Estimated by a model fitted to DFT

ML-estimated r2SCAN+rVV10 run on cubic Ir(100) on hexagonal Ru(101̄1) finished: work of separation (WoS) = 6.03 J/m^2
ML-estimated r2SCAN+rVV10 run on Cmcm CaAg(001) on P21/c Co2Al9(101) finished: work of separation (WoS) = 2.01 J/m^2
ML-estimated r2SCAN+rVV10 run on Li(110) in contact with Si-terminated X1 oxyorthosilicate-structured La₂SiO₅(010) (remark: this method failed a lab check: a work of adhesion's change between two substrates) finished: interfacial cleavage energy = 1.03 J/m^2
ML-estimated r2SCAN+rVV10 run on bcc Mo(110) on cubic RhSi(110) finished: work of separation (WoS) = 4.07 J/m^2
ML-estimated r2SCAN+rVV10 run on orthorhombic PtGe(001) on cubic HfN(100) finished: work of separation (WoS) = 2.11 J/m^2
ML-estimated r2SCAN+rVV10 run on rhombohedral NaHF₂(011̄2) on α-BiNbO₄(010) finished: work of separation (WoS) = 0.38 J/m^2
ML-estimated r2SCAN+rVV10 run on P-3m1 NiTe2(0001) on Fd-3m Si(111) (remark: this method failed a lab check: work of separation) finished: work of separation (WoS) = 1.7 J/m^2
ML-estimated r2SCAN+rVV10 run on Im-3m Mo(110) on I4mm BaSrTi2O6(110) [perovskite (100)] (remark: this method failed a lab check: work of separation) finished: work of separation (WoS) = 2.21 J/m^2
ML-estimated r2SCAN+rVV10 run on Fm-3m Ir2P(111) on Pnma Pt3Ge2(100) finished: work of separation (WoS) = 3.44 J/m^2
ML-estimated r2SCAN+rVV10 run on I4/mcm Zr2Ni(211) on P-3m1 Pr2O2S(0001) (remark: this method failed a lab check: work of separation) finished: work of separation (WoS) = 1.85 J/m^2
ML-estimated r2SCAN+rVV10 run on Im-3m K(110) on P6/mmm HfB2(10-11) finished: work of separation (WoS) = 1.03 J/m^2
ML-estimated r2SCAN+rVV10 run on Imm2 Cu2GeTe3(010) on Pnma ZrPtGe(001) finished: work of separation (WoS) = 1.57 J/m^2